Machine-learning estimates, not calculations

estimated hybrid DFT (HSE06) gives F on N's site next to Zr on B's site in BN (F-43m) a binding energy (F_{N}[1-] + Zr_{B}[1-] -> (F_{N}–Zr_{B})[2-], positive if bound) of 4.12 eV.
ML-estimated hybrid DFT (HSE06) predicts that H in an interstitial position adjacent to Li in an interstitial position in monoclinic HfO2 has a binding energy (H_{i}[1-] + Li_{i}[1-] -> (H_{i}–Li_{i})[2-], positive if bound) of 0.06 eV.
ML-predicted hybrid DFT (HSE06) gives a Cl-for-O substitution adjacent to an In monovacancy in bixbyite In2O3 a binding energy (Cl_{O}[1+] + V_{In}[1-] -> (Cl_{O}–V_{In})[0], positive if bound) of 1.78 eV.
estimated hybrid DFT (HSE06) predicts that a Ti-for-Sc substitution adjacent to H in an interstitial position in bixbyite Sc2O3 (remark: shallow levels aren't counted) has a (1-/2-) defect level above the top of the valence band of 5.36 eV.
estimated hybrid DFT (HSE06) predicts that Mo migration by the interstitial mechanism in TiO2 (P42/mnm) (rutile, charge +4) has a migration barrier of 1.59 eV.
surrogate hybrid DFT (HSE06) predicts that a Ga-for-Mo substitution adjacent to a Li-for-Mo substitution in 2H-MoS2 (remark: shallow levels aren't counted) has a (1-/2-) defect level above the top of the valence band of 0.56 eV.
ML-estimated hybrid DFT (HSE06) gives a Si monovacancy adjacent to Cu in an interstitial position in α-quartz SiO2 (#154) a binding energy (V_{Si}[3-] + Cu_{i}[1+] -> (V_{Si}–Cu_{i})[2-], positive if bound) of 5.61 eV.
surrogate hybrid DFT (HSE06) predicts that Ga on O's site next to La on Zr's site in monoclinic ZrO2 (P21/c) (remark: shallow levels aren't counted) has a (0/1-) defect level above the top of the valence band of 3.18 eV.
estimated hybrid DFT (HSE06) predicts that Mo on La's site next to Sr on La's site in hexagonal La2O3 (P-3m1) (remark: shallow levels aren't counted) has a (2+/1+) defect level below the bottom of the conduction band of 2.92 eV.
ML-DFT (r2SCAN) gives In hopping between interstitial positions in ZnO (+3 charge state) a migration barrier of 1.12 eV.
ML-predicted hybrid DFT (HSE06) predicts that a C monovacancy adjacent to F in an interstitial position in 4H-SiC (remark: shallow levels aren't counted) has a (0/1-) defect level above the top of the valence band of 2.34 eV.
ML-hybrid DFT (HSE06) gives a C-for-O substitution adjacent to a Te-for-O substitution in ZrHfO4 (#7) (ordered alloy) (remark: shallow levels aren't counted) a (2+/0) defect level above the top of the valence band of 2.99 eV.
surrogate hybrid DFT (HSE06) gives P on La's site next to interstitial vanadium (V, which isn't a vacancy) in rhombohedral LaAlO3 (R-3c) (remark: shallow levels aren't counted) a (4+/3+) defect level above the top of the valence band of 2.48 eV.
surrogate hybrid DFT (HSE06) predicts that In on W's site next to N on S's site in 2H-WS2 (P63/mmc) has a binding energy (Fermi energy at the valence band edge, positive if bound) of 0.24 eV.
ML-estimated DFT (r2SCAN) gives V_{Pt}-mediated In_{Pt} diffusion in Pt a migration barrier of 1.64 eV.
surrogate hybrid DFT (HSE06) gives a substitutional N atom adjacent to a substitutional Sb atom in C (#227) (remark: shallow levels aren't counted) a (2+/1+) defect level below the bottom of the conduction band of 3.19 eV.
surrogate hybrid DFT (HSE06) predicts that a vacancy of Al next to interstitial Cl in zinc-blende AlAs (F-43m) has a binding energy (Fermi energy at the valence band edge, positive if bound) of 1.37 eV.
surrogate hybrid DFT (HSE06) predicts that a P-for-Mg substitution adjacent to Ni in an interstitial position in MgO (remark: shallow levels aren't counted) has a (1-/2-) defect level below the bottom of the conduction band of 0.39 eV.
estimated hybrid DFT (HSE06) predicts that F on P's site next to Nb on In's site in zinc-blende InP (F-43m) (remark: shallow levels aren't counted) has a (1+/0) defect level below the bottom of the conduction band of 0.36 eV.
ML-hybrid DFT (HSE06) gives a Hf-for-Zr substitution adjacent to a Mo-for-Si substitution in zircon (ZrSiO4) a binding energy (Fermi energy at the valence band edge, positive if bound) of 0 eV.
ML-estimated DFT (r2SCAN) gives Ag migration by the interstitial mechanism in BAs (F-43m) (zinc-blende, charge 0) a migration barrier of 1.07 eV.
ML-estimated hybrid DFT (HSE06) predicts that a substitutional Bi atom adjacent to a substitutional Li atom in Si (remark: shallow levels aren't counted) has a (0/1-) defect level above the top of the valence band of 1 eV.
surrogate DFT (r2SCAN) predicts that W hopping between interstitial positions in zinc-blende ZnS (+2 charge state) has a migration barrier of 1.17 eV.
surrogate DFT (r2SCAN) predicts that Cu hopping between interstitial positions in orthorhombic Si2N2O (-1 charge state) has a migration barrier of 0.52 eV.